Inset: Cu3Ir4Sn13; ML-estimated electrical resistivity ρ = 49.8 μΩ cm.